Machine-learning estimates, not calculations

According to surrogate HSE06, a nearest-neighbor pair of interstitial Fe and O at a Zr site in HfZrO4 in Pc (an ordered alloy) (remark: shallow levels aren't counted) has a ε(-1/-2) above the valence band maximum of 3.66 eV. At the ML-predicted HSE06 level, Be on Si's site next to interstitial H in ZrSiO4 in I41/amd (remark: shallow levels aren't counted) shows a thermodynamic charge transition level (+2/+1) from the valence band of 0.07 eV. According to ML-HSE06, the B_La-Fe_La pair in A-type La2O3 (remark: shallow levels aren't counted) has a transition level above valence band (+4/+3) of 0.11 eV. At the ML-estimated HSE06 level, the C_i-F_i complex in monoclinic HfO2 in P21/c (remark: shallow levels aren't counted) shows a transition level for -1/-3 relative to the VBM of 3.93 eV. According to estimated HSE06, a V_Hf vacancy beside the hafnium vacancy in hafnon (HfSiO4) (remark: shallow levels aren't counted) has a ε(-4/-8) above the valence band maximum of 2.96 eV. According to surrogate HSE06, the F-on-O substitution in the first coordination shell of an interstitial N atom in quartz (SiO2) in P3221 (remark: shallow levels aren't counted) has an energy of the +2/+1 transition above the valence band top of 0.58 eV. At the surrogate HSE06 level, Fe substituting for Al and one Cl atom in place of a host O atom side by side in alpha-Al2O3 in R-3c (remark: shallow levels aren't counted) shows a +1/0 charge-state transition energy above the VBM of 3.59 eV. At the estimated HSE06 level, the P_Zr-Co_i pair in monoclinic ZrO2 in P21/c (remark: shallow levels aren't counted) shows a +3/+2 thermodynamic level (from VBM) of 2.39 eV. At the estimated HSE06 level, Hf on Ga's site next to Hf on Ga's site in zinc-blende GaP in F-43m (remark: shallow levels aren't counted) shows a +1/0 thermodynamic level (from VBM) of 2.2 eV. According to surrogate HSE06, interstitial Cr next to interstitial Mn in diamond (C) (remark: shallow levels aren't counted) has a (0/-1) level measured from the valence band maximum of 4.87 eV. At the ML-estimated HSE06 level, substitutional Zr on the W sublattice beside a N_Se substitution in 2H-WSe2 in P63/mmc (remark: shallow levels aren't counted) shows a transition level above valence band (-1/-2) of 0.83 eV. According to ML-predicted HSE06, Sn on Ga's site next to interstitial N in hexagonal GaN (remark: shallow levels aren't counted) has a +2/+1 level, VBM-referenced of 1.15 eV. At the ML-estimated HSE06 level, the Si_As-Cl_i pair in zinc-blende GaAs (remark: shallow levels aren't counted) shows a transition level above valence band (0/-2) of 1.17 eV. According to surrogate HSE06, the 1NN complex of the Sr-on-Ga substitution with Cl occupying one O site in β-Ga2O3 (remark: shallow levels aren't counted) has a thermodynamic charge transition level (+1/0) from the valence band of 0.6 eV. According to ML-HSE06, a nearest-neighbor pair of Nb in place of one Ge atom and substitutional K on the Ge sublattice in quartz-type GeO2 (remark: shallow levels aren't counted) has a E(0/-1) − E_VBM of 2.36 eV. According to ML-predicted HSE06, Bi on Si's site next to K on Si's site in diamond cubic Si in Fd-3m (remark: shallow levels aren't counted) has a +2/+1 ionization level above the VBM of 0.19 eV. At the ML-HSE06 level, a complex of Zn on the Ge sublattice and the Fe interstitial at nearest-neighbour separation in diamond-cubic Ge in Fd-3m (remark: shallow levels aren't counted) shows a transition level above valence band (0/-1) of 0.21 eV. At the surrogate HSE06 level, an As atom occupying a N site paired with a Sc atom occupying an Al site in wurtzite AlN in P63mc (remark: shallow levels aren't counted) shows a ε(+3/+2) referenced to the valence band edge of 0.55 eV. According to ML-estimated HSE06, the first-neighbour pair formed by the P-on-Ti substitution and Al occupying one Ti site in antiferrodistortive SrTiO3 (remark: shallow levels aren't counted) has a (0/-2) level measured from the valence band maximum of 3.33 eV. According to ML-predicted HSE06, the nearest-neighbour pair of an extra Ni atom between lattice sites and a single C atom replacing Si in zinc-blende SiGe in F-43m (an ordered alloy) (remark: shallow levels aren't counted) has a thermodynamic +1/0 level above the valence band of 0.04 eV. According to estimated HSE06, Ga on the P sublattice and N on the P sublattice on neighbouring sites in zinc-blende InP (remark: shallow levels aren't counted) has a transition level above valence band (0/-1) of 0.89 eV. According to ML-HSE06, a Cd_Mg substitution next to Fe at a Mg site in rock-salt MgO (remark: shallow levels aren't counted) has a transition level for -1/-2 relative to the VBM of 6.44 eV. According to ML-estimated HSE06, a nearest-neighbor pair of a nickel atom at an interstitial site and a fluorine interstitial in rutile TiO2 (remark: shallow levels aren't counted) has a 0/-1 level, VBM-referenced of 2.78 eV. According to ML-estimated HSE06, Zn on the Si site beside Hf at a Si site in β-Si3N4 (remark: shallow levels aren't counted) has a transition level above valence band (-2/-3) of 5.76 eV.